Estimates, from a fitted model

# ML-estimated electrical resistivity ρ [μΩ-cm]
Zr2SiS | 52
Al2Pd [Fm-3m] | 7.8
Pt2CeB2C | 79
lanthanum digermanide (LaGe2) | 60
CrNi | 19.9
SnCu2Hf | 26.0
thulium phosphide (TmP) | 55
Ni0.558Te2Ir0.372 | 57